ML estimates for possibly hypothetical materials

When Ba2Ge4Te3Se7 (Cc) is calculated with ML-r2SCAN+rVV10, the isotropic average of the lattice thermal conductivity tensor at 300 K without isotopic disorder (phonon Boltzmann equation, r2SCAN meta-GGA) is 0.297 W/m-K.
We ran ML-DFT-r2SCAN on Au₂RhIn (P4/mmm) and found that its ħω_p is 4.05 eV.
When Y₄MgS₂(221) surface (Cmcm) is calculated with ML-RPBE, the H adsorption energy (RPBE) is -1.03 eV.
When KNaTlF₅ (C2/c) is calculated with ML-DFT-r2SCAN, the average electron effective mass is 0.87 m_e.
We ran ML-DFT-r2SCAN on a neutral vacant Mg site in AlMg₃ (P4₂/mnm) (magnesium chemical potential at its upper limit) and found that its E_f is 0.71 eV.
We ran ML-DFT-HSE06 on KZnInF₆(21̄1̄4) surface (P3̄1c) (from the bulk band edges) and found that its ionization potential (IP) is 9.86 eV.
When K₂Ti₅N₇ (R3̄m) is calculated with ML-DFT-r2SCAN, the enthalpy of formation is -1.48 eV per atom.
We ran ML-DFT-r2SCAN on Ga₄Ni₈Ir₃Rh₅(101̄) surface (C2/m) and found that its Ead of O using r²SCAN is 0.07 eV.
When PdIn7Bi8O32 (P-1) is calculated with ML-DFT-HSE06, the estimated band gap is 0.73 eV.
We ran ML-DFT-r2SCAN on Hg₃IrO₆(101̄1) surface (R3̄c) and found that its γ_surf is 0.45 J/m^2.
When 1L HfS₂/Os(0001) is calculated with ML-r2SCAN+rVV10, the unrelaxed work of separation W_sep is 1.40 J/m^2.
When Hf₅Zn₃ (Cmcm) is calculated with ML-DFT-r2SCAN, the direction-averaged coefficient of linear thermal expansion (CLTE) at 300 K is 9.0 ×10⁻⁶ K⁻¹.
We ran ML-DFT-r2SCAN on Sr₆HfGe₂O₁₂ (P1) and found that its effective mass of a hole (m*h) is 7.1 m_e.
We ran ML-r2SCAN+rVV10 on non-crystalline Te-Se-Ge (35 at.% Se and 22 at.% Ge, balance Te) (remark: a learned potential made the glass) and found that its tensile modulus is 17.0 GPa.
When La₂Mg₃Tl₃ (P4/mmm) is calculated with ML-DFT-r2SCAN, the estimated band gap is 0.00 eV.
When AgZn₂AlS₄ (I4̄2m) is calculated with ML-r2SCANh, the static dielectric constant κ is 7.9.